Ti66Pd19Si15 glass (at.%) by ML-r²SCAN (remark: a learned potential made the glass) → density 5.79 g/cm³
α-Al4SiC4(10-10) covered by orthorhombic ZnSiN2(100) by ML-r²SCAN+rVV10 with HSE06 band edges → valence offset (film less substrate) -1.44 eV